Surrogate-model predictions

{"formula": "SiC", "sg": "P63mc", "case": "I migration by the vacancy mechanism, 4H, on C's site, paired with a vacancy of C, charge -2", "xc": "ML-estimated HSE06", "diffusion barrier [eV]": 4.21}
{"formula": "ZnS", "sg": "F-43m", "case": "Sb_Zn-V_Zn pair in charge state -1, zinc-blende", "xc": "surrogate r2SCAN", "kinetic barrier to long-range diffusion [eV]": 1.64}
{"formula": "NiSi", "sg": "Pnma", "case": "W_Ni–V_Ni complex, orthorhombic", "xc": "estimated r2SCAN", "energy barrier for diffusion (excluding formation) [eV]": 2.44}
{"formula": "ZrO2", "sg": "P42/nmc", "case": "Fe interstitial, q = +3, tetragonal", "xc": "ML-predicted r2SCAN", "energy barrier for diffusion (excluding formation) [eV]": 2.3}
{"formula": "zinc-blende ZnTe", "case": "Ge interstitial [+2]", "xc": "ML-r2SCAN", "migration barrier [eV]": 0.72}
{"formula": "Al2O3", "sg": "C2/m", "case": "Cu migration by the interstitial mechanism, θ-phase, charge +2", "xc": "ML-estimated HSE06", "activation energy for migration [eV]": 0.3}
{"formula": "BeO", "sg": "P63mc", "case": "Ru_int^+1, wurtzite", "xc": "ML-estimated HSE06", "activation energy for migration [eV]": 1.41}
{"formula": "GaN", "sg": "P63mc", "case": "interstitial F atoms in charge state +1, wurtzite", "xc": "estimated r2SCAN", "migration barrier [eV]": 1.82}
{"formula": "silicon", "case": "Br on interstitial sites in charge state -1", "xc": "ML-predicted r2SCAN", "kinetic barrier to long-range diffusion [eV]": 1.17}
{"formula": "Ta", "case": "F interstitial, bcc", "xc": "ML-r2SCAN", "migration barrier [eV]": 0.81}
{"formula": "GaSb", "sg": "F-43m", "case": "B hopping via vacancies, zinc-blende, on Ga's site, paired with a vacancy of Ga, charge -2", "xc": "estimated r2SCAN", "energy barrier for diffusion (excluding formation) [eV]": 2.08}
{"formula": "litharge-type SnO", "case": "interstitially diffusing Mn [+1]", "xc": "ML-estimated r2SCAN", "migration barrier [eV]": 0.72}